Machine-learning estimates, not calculations

Pd₄Se(100) (P4̄2₁c)/HfW₂(110) (Fd3̄m) stack | ML-predicted r2SCAN+rVV10 | work of separation (WoS) 5.3 J/m2